crystal & method & remark & work of separation (WoS) [J/m²] \\
\hline
Zn(0001) on a ZrO2-terminated cubic perovskite-structured BaZrO$_{3}$(001) substrate & ML-r²SCAN+rVV10 & this method failed a lab check & 0.78 \\